Compound, Symmetry, System, Method, Remark, Result
MgTiN₂, "P3m1, trigonal", -, ML-r²SCAN, -, electronic contribution to the dielectric constant from r2SCAN 9
LiCa4Bi2O6, C2/m, -, ML-r²SCAN, -, bulk modulus 73 GPa
ordered Rb₀.₅K₀.₅TlTe, "P-3m1, trigonal", (10-10) slab, ML-r2SCAN+rVV10, -, ionization potential (IP) 3.5 eV
bilayer HfTeSe4, -, -, ML-r2SCAN+rVV10, this method failed a lab check, separation energy per unit area 0.28 J m⁻²
Ca₃TaAs₃O, "Pnma, orthorhombic", -, ML-r2SCAN and r2SCAN+rVV10, -, high-frequency dielectric constant ε_∞ 7.3
"KTaO₃/LaAl₀.₅Sc₀.₅O₃ interface, pseudomorphic on PrScO₃(001)", -, -, an ML model of a dielectric-dependent hybrid with spin–orbit coupling, this method failed a lab check, band offset CBM(LaAl₀.₅Sc₀.₅O₃) − CBM(KTaO₃) 2.6 eV
amorphous ZrO₂ covered by crystalline Zr₃ScN₄, -, -, ML-r²SCAN, a learned potential made the glass; this method failed a lab check, effective metal work function 3.4 eV
MgAu in contact with O-terminated diamond(100), -, -, ML-r²SCAN, -, interfacial energy σ -3.9 J m⁻²